{"formula": "magnesium chloride (0001) deposited on AlInP2 (112) [zincblende (110)]", "xc": "ML-r2SCAN+rVV10", "remark": "this method failed a lab check", "work of separation [J/m²]": 0.16}
{"formula": "niobium iron antimonide (100) with a TiGa3 (001) overlayer", "xc": "ML-r2SCAN+rVV10 with HSE06 band edges", "remark": "this method failed a lab check", "electron barrier [eV]": 0.45}
{"formula": "Pt4Bi3Sb5", "sg": "P-1", "xc": "ML-r²SCAN", "bulk modulus [GPa]": 105}
{"formula": "β-Ga2O3 (001) with a RhIn overlayer", "xc": "ML-r²SCAN", "interface energy [J/m²]": 1.37}
{"formula": "O-terminated diamond (001) with a trinickel silicide overlayer", "xc": "ML-r2SCAN with HSE06 band edges", "remark": "this method failed a lab check", "electron barrier [eV]": 3.31}
{"formula": "Pd2OsBa6", "sg": "#162", "xc": "ML-r2SCAN+rVV10", "shear modulus [GPa]": 7.4}
{"formula": "Y4MgIn3", "sg": "P4/mmm", "xc": "ML-r²SCAN", "plasma frequency [eV]": 2.87}
{"formula": "Tl2Ta3Cl9", "sg": "#12", "case": "missing tantalum atom (v_{Ta})", "xc": "ML-r2SCAN+rVV10 with HSE06 band edges", "remark": "further charges may be stable", "transition level above valence band (0/-1) [eV]": 0.48}
{"formula": "HfW", "sg": "Fd-3m", "case": "Hf migration by the vacancy mechanism, path: the easiest", "xc": "ML-r2SCAN on a learned potential's paths", "migration barrier [eV]": 0.69}
{"formula": "Sn2(TiO3)Cl2", "sg": "#62", "xc": "ML-r²SCAN", "mean electron effective mass [electron masses]": 3.0}
{"formula": "K6Ti2O7", "sg": "#14", "xc": "ML-DD-r2SCANH with spin-orbit coupling", "estimated band gap [eV]": 7.10}
{"formula": "Ba2Y2O5", "sg": "C2/m", "case": "(100) surface, from the bulk band edges", "xc": "ML-HSE06", "ionization potential [eV]": 3.95}
{"formula": "BaHfGeO5", "sg": "C2/c", "xc": "ML-r²SCAN", "mean linear thermal expansion at 300 K [ppm/K]": 5.5}
{"formula": "amorphous alumina–Zr3Ga interface, with 7 O/nm² at the interface", "xc": "ML-r²SCAN", "remark": "a learned potential made the glass; this method failed a lab check", "effective work function [eV]": 3.67}
{"formula": "Mg2NF (101) on top of SrZrN2 (10-14)", "xc": "ML-r2SCAN+rVV10 with HSE06 band edges", "valence offset (film less substrate) [eV]": -0.80}
{"formula": "a-Ta0.41Se0.59", "xc": "ML-r2SCAN with HSE06's shift", "remark": "a learned potential made the glass; this method failed a lab check", "estimated Tauc gap [eV]": 2.23}
{"formula": "BaZrIr2O6", "sg": "C2/m", "xc": "ML-HSE06", "estimated band gap [eV]": 3.45}
{"formula": "silicon (111) with a Ta5B6 overlayer", "xc": "ML-r2SCAN with HSE06 band edges", "remark": "this method failed a lab check", "electron barrier [eV]": 0.56}
{"formula": "(131)-oriented Cd3Th2ZrN6 surface", "sg": "#12", "case": "from the bulk band edges", "xc": "ML-HSE06", "ionization potential [eV]": 4.21}
{"formula": "GaBO3", "sg": "R-3c", "case": "(10-14) surface", "xc": "ML-r²SCAN", "ionization potential [eV]": 7.79}
{"formula": "(BrOF2)(PF6)", "sg": "#33", "case": "(100) surface plane", "xc": "ML-r2SCAN+rVV10", "ionization potential [eV]": 9.55}
{"formula": "(001)-oriented Ra2InO3F surface", "sg": "#129", "xc": "ML-r²SCAN", "adsorption energy of H2O by r2SCAN [eV]": -0.69}
{"formula": "strontium molybdate (001) with a barium (110) overlayer", "xc": "ML-r2SCAN+rVV10", "remark": "this method failed a lab check", "work of separation [J/m²]": 1.01}
{"formula": "YSc0.75In0.25O3/strontium titanate, (001) orientation, at the in-plane lattice constant of KTaO3", "xc": "an ML model of a dielectric-dependent hybrid + spin-orbit coupling", "remark": "this method failed a lab check", "electron barrier from the first layer into the second [eV]": -2.84}
{"formula": "MnSb2O6W", "sg": "C2/c", "xc": "ML-r2SCAN+U", "formation energy [eV per atom]": -1.73}
{"formula": "(100)-oriented FeRhAs surface", "sg": "#62", "xc": "ML-GGA-PBEsol", "work function [eV]": 4.50}
{"formula": "Np2Zn6Si5Ni8", "sg": "#72", "xc": "ML-r²SCAN", "plasma frequency [eV]": 2.24}
{"formula": "amorphous silicon tantalum boron oxynitride (Ta/(Si+Ta+B) = 0.14, B/(Si+Ta+B) = 0.05, N/(N+O) = 0.5)", "xc": "ML-r2SCAN+rVV10", "remark": "a learned potential made the glass", "density [g/cm³]": 3.75}
{"formula": "TiN(001) on Si2N2O(010) (sinoite structure)", "xc": "ML-r2SCAN+rVV10 with HSE06 band edges", "electron barrier [eV]": 3.71}
{"formula": "BiTa4S8", "sg": "F-43m", "xc": "ML-HSE06", "estimated band gap [eV]": 0.00}
{"formula": "a-Sc0.84W0.09Al0.07O1.64", "xc": "ML-r²SCAN", "remark": "a learned potential made the glass", "static dielectric constant": 19.4}
{"formula": "RbBa2PO3NBr", "sg": "#14", "xc": "ML-r²SCAN", "formation energy [eV per atom]": -2.44}